ML estimates for materials that may not exist (not first-principles results):

AcTlO3 in P21/m by ML-r2SCAN+U → vibrational free energy (100 K) 43.4 meV/atom
Hg2P3Cl in Pbcn by ML-r2SCAN meta-GGA → Poisson ratio 0.298
Pd8Ca3 in Immm by ML-r2SCAN meta-GGA → lowest plasmon 8.1 eV
Ni3Al12Mg7Tm2 in Pm by ML-r2SCAN meta-GGA → reflectance (550 nm) 64.1 %